# Approximate values from a learned model

[ML-r2SCAN+SOC] C₂₆H₂₆F₂Y₄O₂ (space group P1̄, no. 2): conduction spin splitting coefficient α = 0.0000 eV Å